# Neural-network predictions for materials that may not exist

1. MnPdGaSi [Cmc21, No. 36]: ML-DFT (r2SCAN) abs. cross section per particle volume (small sphere in water, 700–1350 nm) 5.2 μm²/μm³
2. Ba3Mg2Zn4 [C2/m, No. 12]: ML-DFT (r2SCAN) abs. cross section per particle volume (small sphere in water, 700–1350 nm) 5.4 μm²/μm³
3. Zr4In5CoC6 [P-1]: ML-DFT (r2SCAN) abs. cross section per particle volume (small sphere in water, 700–1350 nm) 5.2 μm²/μm³
4. MgPb [Pm-3m, No. 221]: ML-DFT (r2SCAN) abs. cross section per particle volume (small sphere in water, 700–1350 nm) 0.76 μm²/μm³